A fitted model's guesses for known or invented materials (not simulated directly)

Ga$_{5}$In$_{9}$As$_{14}$ [P$\bar{4}$3m] by ML-r2SCAN meta-GGA → largest squared electromechanical coupling factor for thickness-shear vibration 0.2 %
ordered SrSb$_{0.5}$As$_{1.5}$ [Cmc2$_{1}$] by ML-r2SCAN meta-GGA → largest squared electromechanical coupling factor for thickness-shear vibration 2.0 %
Cd$_{3}$SeS$_{2}$ [Fdd2] by ML-r2SCAN+rVV10 and r2SCAN → largest squared electromechanical coupling factor for thickness-shear vibration 4.2 %
VTi$_{2}$O$_{4}$ [Fdd2] by ML-r2SCAN+U and HSE06 → largest squared electromechanical coupling factor for thickness-shear vibration 0.5 %
Au$_{2}$ScO$_{7}$ [P2$_{1}$] by ML-r2SCAN+U and HSE06 → largest squared electromechanical coupling factor for thickness-shear vibration 1.6 %
OS [C2] by ML-r2SCAN+rVV10 and r2SCAN → largest squared electromechanical coupling factor for thickness-shear vibration 3.5 %
BaNa$_{2}$SiO$_{4}$ [I$\bar{4}$2d] by ML-r2SCAN meta-GGA → largest squared electromechanical coupling factor for thickness-shear vibration 10.8 %
MnMg$_{4}$Se$_{5}$ [I$\bar{4}$] by ML-r2SCAN+rVV10 and HSE06 → largest squared electromechanical coupling factor for thickness-shear vibration 3.2 %
Ca3La3(BO3)5 [P63mc] by ML-r2SCAN meta-GGA → largest squared electromechanical coupling factor for thickness-shear vibration 0.1 %
FeGaNi$_{2}$O$_{5}$ [Ima2] by ML-r2SCAN meta-GGA → largest squared electromechanical coupling factor for thickness-shear vibration 0.4 %
ScAgTeSe [P21] by ML-r2SCAN+rVV10 and r2SCAN → largest squared electromechanical coupling factor for thickness-shear vibration 2.5 %
NbZnYBaO$_{6}$ [P1] by ML-r2SCAN meta-GGA → largest squared electromechanical coupling factor for thickness-shear vibration 5.8 %
GaCuSeS [Cc] by ML-r2SCAN meta-GGA → largest squared electromechanical coupling factor for thickness-shear vibration 0.1 %
ordered Cs$_{0.5}$Li$_{0.5}$F [F$\bar{4}$3m] by ML-r2SCAN meta-GGA → largest squared electromechanical coupling factor for thickness-shear vibration 3.8 %
CoCd$_{3}$Ce$_{2}$Te$_{3}$Se$_{4}$ [P1] by ML-r2SCAN+rVV10 and r2SCAN → largest squared electromechanical coupling factor for thickness-shear vibration 1.5 %
MnMg$_{2}$F$_{6}$ [R3] by ML-r2SCAN+U and HSE06 → largest squared electromechanical coupling factor for thickness-shear vibration 0.9 %
CsBPO$_{4}$F [Cc] by ML-r2SCAN meta-GGA → largest squared electromechanical coupling factor for thickness-shear vibration 0.6 %
Ga$_{2}$MgS$_{3}$Se [P1] by ML-r2SCAN+rVV10 and r2SCAN → largest squared electromechanical coupling factor for thickness-shear vibration 2.0 %
ZnBa$_{2}$GeTe$_{4}$ [I$\bar{4}$2m] by ML-r2SCAN+rVV10 and r2SCAN → largest squared electromechanical coupling factor for thickness-shear vibration 3.7 %
hardystonite (ZnCa$_{2}$Si$_{2}$O$_{7}$) by ML-r2SCAN meta-GGA → largest squared electromechanical coupling factor for thickness-shear vibration 0.6 %
CuLi$_{2}$P$_{2}$O$_{7}$ [P$\bar{4}$2$_{1}$m] by ML-r2SCAN and HSE06 → largest squared electromechanical coupling factor for thickness-shear vibration 0.7 %
Sr2GdFe2GaO7 [Ima2] by ML-r2SCAN and HSE06 → largest squared electromechanical coupling factor for thickness-shear vibration 3.4 %
InLu$_{3}$S$_{6}$ [Cmc2$_{1}$] by ML-r2SCAN and HSE06 → largest squared electromechanical coupling factor for thickness-shear vibration 0.6 %
CdMgGe$_{2}$As$_{4}$ [I$\bar{4}$] by ML-r2SCAN meta-GGA → largest squared electromechanical coupling factor for thickness-shear vibration 0.1 %
BiSbO$_{6}$H$_{2}$ [P1] by ML-r2SCAN meta-GGA → largest squared electromechanical coupling factor for thickness-shear vibration 4.7 %
CrRb$_{3}$F$_{6}$ [Pna2$_{1}$] by ML-r2SCAN+U and HSE06 → largest squared electromechanical coupling factor for thickness-shear vibration 0.2 %
MnZrPb$_{2}$O$_{6}$ [Cm] by ML-r2SCAN meta-GGA → largest squared electromechanical coupling factor for thickness-shear vibration 35.0 %
In$_{5}$GaSe$_{4}$S$_{4}$ [P$\bar{4}$2m] by ML-r2SCAN+rVV10 and r2SCAN → largest squared electromechanical coupling factor for thickness-shear vibration 3.4 %
Ba$_{2}$OSe [Pmn2$_{1}$] by ML-r2SCAN+rVV10 and r2SCAN → largest squared electromechanical coupling factor for thickness-shear vibration 10.1 %
Cu2CdSiSe4 [Pmn21] by ML-r2SCAN meta-GGA → largest squared electromechanical coupling factor for thickness-shear vibration 0.7 %
ZnNiF4 [I41md] by ML-r2SCAN+U and HSE06 → largest squared electromechanical coupling factor for thickness-shear vibration 0.0 %
AlIrFeTi [F$\bar{4}$3m] by ML-r2SCAN meta-GGA → largest squared electromechanical coupling factor for thickness-shear vibration 0.7 %